# Estimates from a network trained on simulations for materials that may not exist

TiAl(101) on a NbN(001) (rock salt type) substrate | ML-r²SCAN+rVV10 (remark: this method failed a lab check) | work of interfacial separation per unit area 2.6 J m-2
KIn(CO3)2 (space group R-3, #148) | ML-r²SCAN | isotropic average of the lattice thermal conductivity tensor at 300 K without isotopic disorder (phonon Boltzmann equation, r2SCAN meta-GGA) 2.2 W/m·K
PrMg2(111) [Fd-3m]/LuTaO4(010) [P2/c] contact | ML-r²SCAN+rVV10 with HSE06 band edges (remark: this method failed a lab check; 4f levels left out) | φBn 0.6 eV
Nd3GaO6 (space group Cmc21, #36) | ML-HSE06 | electronic part of the relative permittivity (εel) 3.8